Within ML-DD-RSH-CAM, Ho replacing Zr in calcium zirconium trioxide (space group Pnma) (remark: further charges may be stable; 4f levels left out) is found to have a (0/-1) level relative to the valence band maximum of 1.75 eV.